{"formula": "film of Ag(001) on wurtzite-structured BeO(10−10)", "xc": "ML-r²SCAN+rVV10", "remark": "this method failed a lab check", "separation work [J/m²]": 0.6}
{"formula": "film of Mo(110) on β-NaFeO2-structured LiGaO2(100)", "xc": "ML-r²SCAN+rVV10", "remark": "this method failed a lab check", "separation work [J/m²]": 2.5}
{"formula": "film of Co(0001) on HfO2(001) (baddeleyite type)", "xc": "ML-r²SCAN+rVV10", "remark": "this method failed a lab check", "separation work [J/m²]": 1.5}
{"formula": "Ru(0001) on IrO2(101) (rutile structure)", "xc": "ML-r²SCAN+rVV10", "remark": "this method failed a lab check", "separation work [J/m²]": 3.4}
{"formula": "film of Ru(0001) on FeB-structured ZrSi(111)", "xc": "ML-r²SCAN+rVV10", "remark": "this method failed a lab check", "separation work [J/m²]": 4.3}
{"formula": "film of V(110) on β-YF3-structured YF3(111)", "xc": "ML-r²SCAN+rVV10", "remark": "this method failed a lab check", "separation work [J/m²]": 1.1}
{"formula": "film of Sr(001) on zabuyelite-structured Li2CO3(001)", "xc": "ML-r²SCAN+rVV10", "remark": "this method failed a lab check", "separation work [J/m²]": 0.3}
{"formula": "Co(0001) on O-ended PdCoO2(0001) (delafossite structure)", "xc": "ML-r²SCAN+rVV10", "remark": "this method failed a lab check", "separation work [J/m²]": 3.4}
{"formula": "film of Co(0001) on rutile-structured IrO2(101)", "xc": "ML-r²SCAN+rVV10", "remark": "this method failed a lab check", "separation work [J/m²]": 3.1}
{"formula": "film of Cu(001) on Al-terminated 211 MAX-structured Ti2AlC(0001)", "xc": "ML-r²SCAN+rVV10", "remark": "this method failed a lab check", "separation work [J/m²]": 3.4}
{"formula": "film of Cd(0001) on tugarinovite-structured WO2(100)", "xc": "ML-r²SCAN+rVV10", "remark": "this method failed a lab check", "separation work [J/m²]": 0.9}
{"formula": "Rh(111) on C-ended Ti3AlC(111) (antiperovskite structure)", "xc": "ML-r²SCAN+rVV10", "remark": "this method failed a lab check", "separation work [J/m²]": 5.4}
{"formula": "Cu(001) on InTaO4(010) (wolframite structure)", "xc": "ML-r²SCAN+rVV10", "remark": "this method failed a lab check", "separation work [J/m²]": 1.4}
{"formula": "film of V(110) on TiAl-terminated antiperovskite-structured Ti3AlC(001)", "xc": "ML-r²SCAN+rVV10", "remark": "this method failed a lab check", "separation work [J/m²]": 3.6}
{"formula": "Ni(111) on Ta2Si(112) (CuAl2 structure)", "xc": "ML-r²SCAN+rVV10", "remark": "this method failed a lab check", "separation work [J/m²]": 4.6}
{"formula": "Be(0001) on Pt2Si(112) (ThH2 structure)", "xc": "ML-r²SCAN+rVV10", "remark": "this method failed a lab check", "separation work [J/m²]": 3.1}
{"formula": "film of Ti(0001) on Al-terminated 211 MAX-structured Ta2AlC(0001)", "xc": "ML-r²SCAN+rVV10", "remark": "this method failed a lab check", "separation work [J/m²]": 4.2}
{"formula": "film of Au(001) on B-terminated aluminium diboride-structured AlB2(0001)", "xc": "ML-r²SCAN+rVV10", "remark": "this method failed a lab check", "separation work [J/m²]": 2.5}
{"formula": "film of Rh(111) on molybdenum disilicide-structured MoSi2(101)", "xc": "ML-r²SCAN+rVV10", "remark": "this method failed a lab check", "separation work [J/m²]": 4.8}
{"formula": "film of W(110) on B-terminated aluminium diboride-structured ScB2(0001)", "xc": "ML-r²SCAN+rVV10", "remark": "this method failed a lab check", "separation work [J/m²]": 6.4}
{"formula": "film of Hf(0001) on TiO2(110) (rutile type)", "xc": "ML-r²SCAN+rVV10", "remark": "this method failed a lab check", "separation work [J/m²]": 3.4}
{"formula": "film of Tl(0001) on In2O3(11−20) (corundum type)", "xc": "ML-r²SCAN+rVV10", "remark": "this method failed a lab check", "separation work [J/m²]": 0.9}
{"formula": "film of Re(0001) on rock salt-structured CaO(001)", "xc": "ML-r²SCAN+rVV10", "remark": "this method failed a lab check", "separation work [J/m²]": 1.0}
{"formula": "Cr(110) on MoO2(100) (tugarinovite structure)", "xc": "ML-r²SCAN+rVV10", "remark": "this method failed a lab check", "separation work [J/m²]": 2.7}